Within ML-HSE06, C18H16Cl2N4O2S2 [P-1] is found to have an estimated electronic band gap of 3.42 eV. Within ML-r²SCAN, Sm₃Mg₅Ag₉B₆Os₆ [Cmcm, no. 63] is found to have a room-temperature resistivity of 40.7 μΩ cm. Pd3PtTe8 [C2/m] was studied in ML-r²SCAN+rVV10, where its estimated electronic band gap equals 0.00 eV. Within ML-r²SCAN, FrSnS₃ [P2₁/c, no. 14] is found to have a high-frequency dielectric constant ε∞ of 4.48. Within ML-r²SCAN, Ag₄Ge [I4/m, no. 87] is found to have a bulk elastic modulus of 100 GPa. Within ML-r²SCAN+rVV10, a FePS(100) slab [P2₁/c, no. 14] is found to have an ionization potential of 5.47 eV. a SrLaCuN₂(120) slab [Pnma, no. 62] was studied in ML-r²SCAN, where its ionization potential equals 2.51 eV. Within ML-r²SCAN with HSE06 band edges, Oᵢ in CeZr₃O₈ [P-1, no. 2] (at the defect's most favorable μ limit) (remark: further charges may be stable) is found to have a formation energy with the Fermi level at midgap of 2.21 eV. A neutral S vacancy in Mg2Zn3TeS4 [R3m] (S-rich) was studied in ML-r²SCAN, where its formation energy E_f equals 4.12 eV. Zn_Al in Ca₃AlP₃ [Pnma, no. 62] (at the defect's most favorable μ limit) was studied in ML-r²SCAN with HSE06 band edges (remark: further charges may be stable), where its formation energy with the Fermi level at midgap equals 0.27 eV. Within ML-HSE06, KGaBi₂ [C2/c, no. 15] is found to have an estimated electronic band gap of 0.19 eV. The (001) surface of Tm(HfO3)Cl [Pnma] (from the bulk band edges) was studied in ML-HSE06 (remark: 4f levels left out), where its ionization potential equals 8.66 eV. Within ML-r²SCAN+rVV10, Ti₂ZrN [Cmcm, no. 63] is found to have a formation energy of -1.12 eV/atom. FeSi₃P₅ [P1, no. 1] was studied in ML-r²SCAN+rVV10, where its estimated electronic band gap equals 0.35 eV. Within ML-r²SCAN+rVV10, Cs₄Hg₂PtI₄OF₆ [P-1, no. 2] is found to have an estimated electronic band gap of 1.81 eV. The (112) surface of ZrRh2Ga2 [I4/mmm] was studied in ML-RPBE, where its Ead of H using RPBE equals -0.45 eV. Within an ML model of the study of adsorption in HSE06 (starting from r²SCAN's structures), a Cu₇Ge₃Se₆(11-1) slab [Pm, no. 6] is found to have a CH₃ adsorption energy (HSE06) of 0.65 eV. the Pb(001)/rhombohedral trifluoride-type AlF₃(10−10) interface was studied in ML-r²SCAN+rVV10 with HSE06 band edges, where its ΦBn equals 1.67 eV. amorphous La₀.₈₄Ba₀.₁₆O₀.₄N₀.₆₈ was studied in ML-r²SCAN (remark: a learned potential made the glass), where its εs equals 26.4. Within ML-r²SCAN+rVV10, amorphous SrO–HfO₂–B₂O₃–SiO₂ (49.7 mol% SrO, 33.9 mol% HfO₂, 13 mol% B₂O₃, 3.4 mol% SiO₂) (remark: a learned potential made the glass) is found to have a density of 5.48 g cm⁻³. Within ML-HSE06 + spin-orbit coupling, InAs0.4375P0.5625/Al0.5625Ga0.4375As on InP(001) (remark: this method failed a lab check) is found to have a band offset CBM(Al₀.₅₆₂₅Ga₀.₄₃₇₅As) − CBM(InAs₀.₄₃₇₅P₀.₅₆₂₅) of 0.65 eV. Sr₅LiPaZnO₉ [P-1, no. 2] was studied in ML-r²SCAN (remark: without LO-TO splitting), where its ω_max(Γ) equals 651 cm^-1. Within ML-PBEsol, NiBBi [P-1] is found to have a shear modulus of 21.6 GPa. amorphous In₂O₃–ZnO–SnO₂–HfO₂ (40.8 mol% In₂O₃, 33.8 mol% ZnO, 16.9 mol% SnO₂, 8.5 mol% HfO₂) was studied in ML-r²SCAN+rVV10 (remark: a learned potential made the glass), where its Young's modulus of elasticity equals 111 GPa.